Machine-learning estimates, not calculations

* SiC (P6<sub>3</sub>mc, no. 186), V<sub>Si</sub>-mediated Cl<sub>Si</sub> diffusion, 4H, q=+1: ML-predicted HSE migration barrier 6.04 eV
* ZrO2 (P21/c), Se migration by the interstitial mechanism, monoclinic, charge +2: ML-estimated r²SCAN migration barrier 2.56 eV
* LiTaO<sub>3</sub> (R3c, no. 161), diffusion of interstitial palladium, rhombohedral, q=+1: ML-r²SCAN migration barrier 1.25 eV
* Si<sub>3</sub>N<sub>4</sub> (P6<sub>3</sub>/m, no. 176), diffusion of interstitial scandium, β-phase, q=+3: surrogate HSE migration barrier 0.33 eV
* ZnSe (F-43m), C migration by the interstitial mechanism, zinc-blende, charge +2: ML-r²SCAN migration barrier 0.81 eV
* Y<sub>2</sub>O<sub>3</sub> (Ia-3, no. 206), diffusion of interstitial niobium, bixbyite, q=+5: ML-estimated r²SCAN migration barrier 2.01 eV
* InP (F-43m, no. 216), diffusion of interstitial zirconium, zinc-blende, q=+2: surrogate HSE migration barrier 1.56 eV
* GaN (P6<sub>3</sub>mc, no. 186), diffusion of interstitial arsenic, wurtzite, q=+5: ML-estimated r²SCAN migration barrier 2.03 eV
* Y<sub>3</sub>Al<sub>5</sub>O<sub>12</sub> (Ia-3d, no. 230), diffusion of interstitial germanium, garnet, q=+4: ML-estimated r²SCAN migration barrier 1.43 eV
* MoS2 (P63/mmc), Al migration by the interstitial mechanism, bulk 2H, charge +3: estimated r²SCAN migration barrier 1.19 eV
* Al<sub>2</sub>O<sub>3</sub> (R-3c, no. 167), diffusion of interstitial nitrogen, corundum, q=-1: surrogate r²SCAN migration barrier 1.77 eV
* HfO<sub>2</sub> (Pca2<sub>1</sub>, no. 29), V<sub>O</sub>-mediated Br<sub>O</sub> diffusion, polar orthorhombic, q=+1: estimated r²SCAN migration barrier 2.82 eV
* Sc<sub>2</sub>O<sub>3</sub> (Ia-3, no. 206), diffusion of interstitial palladium, bixbyite, q=+2: ML-predicted HSE migration barrier 1.94 eV
* InGaZnO<sub>4</sub> (P2/m, no. 10), diffusion of interstitial lutetium, ordered crystalline, q=+3: ML-r²SCAN migration barrier 1.47 eV
* ZnO (P63mc), In migration by the vacancy mechanism, wurtzite, on Zn's site, paired with a vacancy of Zn, charge -1: surrogate r²SCAN migration barrier 1.21 eV
* GaP (F-43m, no. 216), V<sub>P</sub>-mediated Br<sub>P</sub> diffusion, zinc-blende, q=+1: surrogate r²SCAN migration barrier 2.78 eV